Estimates from a network trained on simulations for materials that may not exist

| formula | space group | case | method | remark | result |
|---|---|---|---|---|---|
| PtCaSc(1 1 0) slab | F-43m | - | ML-r2SCAN | - | surface energy 0.81 J/m2 |
| Ca9La10Cu2Au4 | P-3m1 | - | ML-r2SCAN | - | shear modulus 13.8 GPa |
| AuZn/GaN(10-10) Schottky contact | - | - | ML-r2SCAN with HSE06 band edges | this method failed a lab check | electron barrier 1.23 eV |
| ruthenium monosilicide (RuSi) | P213 | Ru diffusion via vacancies, path: the easiest | ML-r2SCAN on a learned potential's paths | - | migration barrier 3.16 eV |
| SrZr0.25Hf0.75O3/AgTaO3 on SrTiO3(001) | - | - | an ML model of a dielectric-dependent hybrid with spin–orbit coupling | this method failed a lab check | hole barrier from the first layer into the second -0.99 eV |
| glassy Mg0.79Ti0.21O1.21 | - | - | ML-r2SCAN | a learned potential made the glass | formation energy -2.87 eV/atom |
| Au(111) on BaWO4(001) (scheelite structure) | - | - | ML-r2SCAN+rVV10 with HSE06 band edges | - | electron barrier 2.97 eV |
| Fe2K6Se5 | C2/m | - | ML-r2SCAN+U+rVV10 | - | estimated band gap 1.76 eV |
| PaKRb2Se4 | P2/m | - | ML-r2SCAN and r2SCAN+rVV10 | - | static dielectric constant 10.4 |
| Sn3Zn4AuCa2 | P-4m2 | neutral Au-site vacancy, Au-rich chemical potentials | ML-r2SCAN | - | formation energy 0.94 eV |
| chalcopyrite-ordered GaSb0.5As0.5(1 0 1) slab | - | from the bulk band edges | ML-HSE06 | - | ionization energy 4.83 eV |
| BiGe2Te4 | Cmcm | Bi and Ge on each other's sites, charge: 0 | ML-r2SCAN+rVV10 | - | energy to exchange two nearby atoms -0.04 eV |
| PdZn9Se6Cl10 | P-1 | - | ML-HSE06 | - | estimated band gap 1.57 eV |
| LaAl0.5Lu0.5O3/SrHfO3 on SrHfO3(001) | - | - | an ML model of a dielectric-dependent hybrid with spin–orbit coupling | this method failed a lab check | hole barrier from the first layer into the second 0.75 eV |
| Zn3Li2O4 | Ibam | - | ML-r2SCAN+rVV10 | - | mean lattice thermal conductivity with one isotope of each element at 300 K by the Boltzmann equation in r2SCAN 10.1 W/(m K) |
| Ag3Tl5Zr8Na5Te2 | P63/mmc | - | ML-r2SCAN | - | estimated band gap 0.00 eV |
| BaRaAs2P2O12 | Pmmm | - | ML-r2SCAN | - | formation energy -2.28 eV/atom |
| Au3Sr2Sb | Fmmm | - | ML-r2SCAN | - | formation energy -0.85 eV/atom |
| MnInO5As | P21/c | - | ML-r2SCAN | - | bulk modulus 95 GPa |
| InP0.125Sb0.875/MgSe0.0625Te0.9375 on InP0.125Sb0.875(110) | - | - | ML-HSE06 with spin–orbit coupling | this method failed a lab check | hole barrier from the first layer into the second 1.45 eV |
| PaLi4Se4 | Pma2 | - | ML-r2SCAN | - | estimated band gap 0.81 eV |
| yttrium fluoride (YF3) | Pnma | Pt substituting for Y | an ML model of the study of a defect (r2SCAN, against HSE06's band edges) | further charges may be stable | defect's formation energy in mid-gap, under the growth that favours it 1.26 eV |
| Hf2K2S5(2 0 -1) slab | C2/m | - | an ML model of the study of adsorption in HSE06 (starting from r2SCAN's structures) | - | adsorption energy of S by HSE06 0.60 eV |
| glassy Sn0.11Ag0.05As0.67Te0.17 | - | - | ML-r2SCAN+rVV10 | a learned potential made the glass | Young's modulus 32.8 GPa |
| PtTe–MoSSe monolayer (Se side down) interface | - | - | ML-r2SCAN+rVV10 | - | unrelaxed work of separation 0.34 J/m² |
| Au(001) on SrHfO3(001) (orthorhombic perovskite structure) | - | - | ML-r2SCAN+rVV10 with HSE06 band edges | - | electron barrier 2.77 eV |
| Yb4Pb3O12(2 0 -1) slab | P-1 | from the bulk band edges | ML-r2SCAN | - | ionization energy 6.25 eV |
| AgPt3 | Pm-3m | - | ML-PBEsol | - | phonon-limited resistivity at 300 K 9.7 μΩ cm |
| glassy Zr0.55Hf0.45Ox | - | - | ML-r2SCAN+rVV10 | a learned potential made the glass | formation energy -3.69 eV/atom |
| CdMnAsO5H | Pnma | - | ML-r2SCAN+U | - | shear modulus 36.8 GPa |
| amorphous Ge42C35Si23 oxide | - | - | ML-r2SCAN+rVV10 | a learned potential made the glass | formation energy -2.15 eV/atom |
| Zn4AgSr2Si3 | P-4m2 | - | ML-r2SCAN | without LO-TO splitting | highest zone-center phonon frequency 311 cm-1 |